All results below come from a machine-learned surrogate that estimates what the named method would give; none is a calculation or measurement. Some random noise has been added.

The surrogate HSE06 binding energy of the complex (positive if bound) for neutral pair from neutral constituents for the Ni interstitial neighboring a native O interstitial in rhombohedral perovskite lanthanum aluminate is about 2.82 eV.
Q: What is the surrogate HSE06 binding energy (positive if they attract) (between neutral defects) for Pd on Al's site next to interstitial Mn in wurtzite AlN (P63mc)? A: about 2.6 eV.
For a Sn_Si-B_Ge pair in zinc-blende Si0.5Ge0.5 (ordered alloy), the E_bind (energy released on pairing) for neutral defects at the surrogate HSE06 level of theory is 0.3 eV.
Within the surrogate HSE06 approximation, the E_bind (neutral pair from neutral constituents, > 0 is attractive) for the (F_Ge + In_Ge) complex in α-Ge takes the value 1.6 eV.
In this work, the bulk-to-interface segregation energy for an interstitial oxygen atom in the interfacial region of ZrGe/Si(111) (remark: an idealized interface) at the surrogate r2SCAN level is -0.9 eV.
Evaluating the interfacial segregation energy (energy at the preferred interface site, taking the semiconductor interior as zero) for a single chromium interstitial at an interface site in the RhGe/Ge(001) stack (remark: an idealized interface) with surrogate r2SCAN gives -2.6 eV.
For reference, the surrogate HSE06 incremental interstitial binding energy for a vacancy with four Te on neighbouring lattice sites in Si with manganese at an interstitial site attached (remark: all defects neutral) is 0.2 eV.
The interfacial work of separation obtained with surrogate r2SCAN+rVV10 for Sn(100) bonded to SrO(110) (rock salt structure) with 1.08 ML of carbon in between (remark: this method failed a lab check: a work of adhesion's change between two substrates) is 0.0 J m⁻².
Entry for RuAl(110) in contact with LaAlO3(10-14) (rhombohedral perovskite structure) across an interface containing boron impurities at 1.4e15 cm⁻² (remark: not checked against measurements): surrogate r2SCAN interfacial work of separation = 1.9 J m⁻².
Property: trapping energy (energy released when the neutral cluster binds one more neutral interstitial); system: diamond cubic Si containing the chromium interstitial attached to the dopant-decorated vacancy Be4V; surrogate HSE06 value: 2.5 eV.
The table lists the surrogate r2SCAN segregation energy (negative when the best interface site is more stable than a site inside the semiconductor) for the N_i defect at the interface of Ge(110) with an overlayer of La (remark: an idealized interface) as about -2.7 eV.
Our surrogate r2SCAN estimate of the interfacial segregation energy for tellurium substituting for Si at the interface that SiGe(110) forms with ScSi (CrB type) (remark: an idealized interface) is about -3.2 eV.
The surrogate HSE06 value of the Eb (positive means attraction) for neutral defects for the Ag interstitial complexed with a Li-on-Al substitution in rhombohedral AlLaO3 (No. 167) is about 5.5 eV.
Going by surrogate r2SCAN, the impurity-modified work of separation for Sr(111) deposited over 5.0e14 atoms/cm² of oxygen on Ta2C(01-11) (anti-CdI2 structure) (remark: not checked against measurements) should be 1.3 J m⁻².
The binding energy of the complex (energy cost of separating the pair) for neutral defects for Au on Ge's site next to interstitial Li in zinc-blende SiGe (F-43m, an ordered alloy), according to surrogate HSE06, is about 1.26 eV.
The segregation energy (best interface site versus semiconductor bulk, negative values favour pile-up) that surrogate r2SCAN assigns to interstitial tantalum at the interface that Si(110) forms with TiPt8 (remark: an idealized interface) is -2.0 eV.
Note on the Coᵢ-Sᵢ associate in monoclinic Ga₂O₃: binding energy Eb for neutral pair from neutral constituents (positive means attraction) with surrogate HSE06 is 3.95 eV.
For the N–Fe complex (N_As–Fe_i) in zinc-blende AlAs, the pair binding energy for neutral pair from neutral constituents (positive = bound) at the surrogate HSE06 level of theory is 1.04 eV.
